Estimated by a model fitted to DFT

Formula & Symmetry & System & Functional & Remark & Result \\
\hline
wurtzite GaN & P63mc & oxygen interstitial beside beryllium at a gallium site & surrogate HSE06 & shallow levels aren't counted & thermodynamic +1/0 level above the valence band 0.61 eV \\
rock-salt MgO & - & C_O-V_O pair with charge +2 & ML-predicted HSE06 & - & hopping barrier for long-range diffusion 3.06 eV \\
In0.5Ga0.5As, with In and Ga in alternate (001) planes (the real alloy is mostly random) & - & 1NN complex of a single Ta atom replacing Ga with B substituting for In & estimated HSE06 & - & binding energy in the neutral charge state 0.15 eV \\
rutile SnO2 & - & S-on-O substitution and N substituting for O on neighbouring sites & estimated HSE06 & shallow levels aren't counted & ε(0/-1) referenced to the valence band edge 2.49 eV \\
zinc-blende InP & - & complex of the V_P defect and one N atom in place of a host P atom at nearest-neighbour separation & surrogate HSE06 & - & binding energy (positive if they attract) (N_P(0) + v_P(+1) → N_P–v_P(+1)) 0.14 eV \\
4H-SiC & P63mc & complex of O at a Si site and a S_C substitution & surrogate HSE06 & - & equilibrium binding energy at the valence band's top 0.1 eV \\
Ru & - & vacancy-mediated W_Ru (V_Ru partner), hcp & ML-estimated r2SCAN & - & long-range migration barrier 2.41 eV \\
θ-Al2O3 & - & nearest-neighbor pair of a H atom at an interstitial site and Ca in place of one Al atom & estimated HSE06 & shallow levels aren't counted & 0/-2 ionization level above the VBM 4.98 eV \\
zinc-blende BAs & - & Ti_B-V_B pair & estimated HSE06 & - & binding energy (positive if they attract) (Ti_B(+1) + v_B(0) → Ti_B–v_B(+1)) 0.68 eV \\
C & Fd-3m & Sn_C-Co_i complex & ML-predicted HSE06 & shallow levels aren't counted & transition level for 0/-1 relative to the VBM 4.11 eV \\
AlN & - & S(i)^+2, wurtzite & estimated r2SCAN & - & activation energy for migration 1.61 eV \\
ZnSe & - & W on interstitial sites in charge state +1, zinc-blende & ML-HSE06 & - & migration barrier 1.04 eV \\